Ge on B's site in InBO3 [R-3c] was studied in ML-DFT-HSE06 (remark: further charges may be stable), where its (0/-) charge transition level above the VBM equals 4.20 eV.

Carbon substituting for phosphorus in cubic BiPO4 [P213] was studied in ML-DD-RSH-CAM (remark: further charges may be stable), where its (0/-) charge transition level above the VBM equals 2.23 eV.

Interstitial phosphorus in orthorhombic Ba2(PO4)Br [Pbcm] was studied in ML-r²SCAN with HSE06 band edges (remark: further charges may be stable), where its (0/-) charge transition level above the VBM equals 4.04 eV.

Within ML-r²SCAN with HSE06 band edges, lithium substituting for sulfur in rhombohedral Cu6Sn3As4S12 [R3] (remark: further charges may be stable) is found to have a (0/-) charge transition level above the VBM of 0.62 eV.

A vacant magnesium site in triclinic MgSi2O5 [P-1] was studied in ML-r²SCAN with HSE06 band edges (remark: further charges may be stable), where its (0/-) charge transition level above the VBM equals 1.36 eV.

Within ML-DFT-HSE06, Li on Zn's site in Cu2ZnGeS4 [Pmn21] (remark: further charges may be stable) is found to have a (0/-) charge transition level above the VBM of 0.09 eV.

A vacant bromine site in triclinic C7H5BrN2S [P-1] was studied in ML-DFT-HSE06 (remark: further charges may be stable), where its (0/-) charge transition level above the VBM equals 2.90 eV.

Carbon substituting for phosphorus in trigonal CaMg2P2 [P-3m1] was studied in ML-DFT-HSE06 (remark: further charges may be stable), where its (0/-) charge transition level above the VBM equals 0.50 eV.